Estimated by a model fitted to DFT

When a defect pair of substitutional tantalum on the hafnium site and substitutional rhenium on the hafnium site in HfO2 in Pca21 is calculated with ML-hybrid DFT (HSE06), the complex binding energy (neutral defects, energy cost of separating the pair) is 0.48 eV.
We ran ML-hybrid DFT (HSE06) on a defect pair of substitutional tin on the aluminum site and antisite aluminum on the oxygen sublattice in alpha-Al2O3 (remark: shallow levels aren't counted) and found that its E(6+/4+) - E_VBM is 1.49 eV.
We ran surrogate hybrid DFT (HSE06) on a defect pair of the carbon self-interstitial and substitutional antimony on the silicon site in 4H-SiC (remark: shallow levels aren't counted) and found that its E_CBM - E(2+/+) is 2.11 eV.
We ran ML-estimated hybrid DFT (HSE06) on a defect pair of chromium at an interstitial site and a missing gallium atom in wurtzite GaN and found that its complex binding energy (neutral defects, energy cost of separating the pair) is 6.42 eV.
We ran surrogate DFT (r2SCAN) on In migration by the interstitial mechanism in ZrO2 in P42/nmc (tetragonal, charge +1) and found that its migration barrier is 1.38 eV.
When a defect pair of substitutional lutetium on the indium site and substitutional barium on the indium site in bixbyite In2O3 in Ia-3 is calculated with ML-estimated hybrid DFT (HSE06), the complex binding energy (Ba_{In}^0 + Lu_{In}^0 -> (Ba_{In}–Lu_{In})^0, energy cost of separating the pair) is 0.13 eV.
When diffusion of interstitial zirconium in α-quartz SiO2 (1+ charge state) is calculated with ML-predicted hybrid DFT (HSE06), the migration barrier is 0.52 eV.
When a defect pair of vanadium at an interstitial site and substitutional gallium in diamond cubic Si in Fd-3m is calculated with estimated hybrid DFT (HSE06), the complex binding energy (Ga_{Si}^- + vanadium_{i}^+ -> (Ga_{Si}–vanadium_{i})^0, energy cost of separating the pair) is 0.66 eV.
We ran ML-estimated hybrid DFT (HSE06) on a defect pair of sodium at an interstitial site and substitutional carbon on the aluminum site in w-AlN (remark: shallow levels aren't counted) and found that its E(2-/4-) - E_VBM is 5.3 eV.
When a defect pair of substitutional tantalum on the silicon site and substitutional phosphorus on the silicon site in sinoite (Si2N2O) is calculated with ML-estimated hybrid DFT (HSE06), the complex binding energy (P_{Si}^+ + Ta_{Si}^- -> (P_{Si}–Ta_{Si})^0, energy cost of separating the pair) is 1.8 eV.
We ran surrogate DFT (r2SCAN) on diffusion of interstitial arsenic in bixbyite Y2O3 (5+ charge state) and found that its migration barrier is 2.15 eV.
We ran surrogate hybrid DFT (HSE06) on diffusion of interstitial palladium in rutile TiO2 (neutral charge state) and found that its migration barrier is 0.68 eV.
When a defect pair of substitutional silicon on the hafnium site and substitutional gallium on the zirconium site in HfZrO4 in Pc (ordered arrangement of the alloy atoms) is calculated with estimated hybrid DFT (HSE06) (remark: shallow levels aren't counted), the E(-/3-) - E_VBM is 5.14 eV.
When a defect pair of nitrogen at an interstitial site and carbon at an interstitial site in wurtzite ZnO is calculated with ML-predicted hybrid DFT (HSE06), the complex binding energy (C_{i}^+ + N_{i}^- -> (C_{i}–N_{i})^0, energy cost of separating the pair) is 2.25 eV.